Estimates, from a fitted model

ML-estimated index of refraction
trigonal Cs$_{3}$Bi$_{0.41}$Sb$_{1.59}$Br$_{9}$ (P-3m1) = 2.20
Nd1 O6 Si1 V1 = 2.00
Cl1 Mg1 Na3 O6 Si2 = 1.53
Cr2 Gd1 Na2 O16 Ta3 = 2.05
Ag1 C2 Cs1 N2 = 1.52
Ti2Ni3O7 = 2.29
triclinic Ir1 O9 V3 (P-1) = 2.41
Al$_{0.79}$Ga$_{0.21}$N = 2.13
Bi2 Ga4 Se9 = 3.24
monoclinic Mo4 Nb2 O15 Sr2 (C2/c) = 2.47
Ca3 Er3 Pr1 S9 = 2.40
ordered Al$_{0.5}$In$_{0.5}$As = 3.19
Rb2V2Mo3Se12 = 2.99
Ho3 Mg1 O13 Sc5 = 2.02
Ga1 O2 Rb1 = 1.72
Ge1 O4 Ti1 = 2.31
Al1 K1 O4 Ti1 = 1.67
S3 Si1 Sr1 = 2.13
N2 O1 Te2 Y4 = 2.72
Be17 Mg12 O29 = 1.71
Dy$_{0.94}$Ho$_{0.06}$AlO$_{3}$ = 1.96
Pb$_{0.552}$Cd$_{0.273}$Ca$_{0.1697}$Sr$_{0.0052}$F$_{2}$ = 1.68
Cl2 I1 Tl1 = 2.11
Ba1 Ge3 Hf1 O9 = 1.73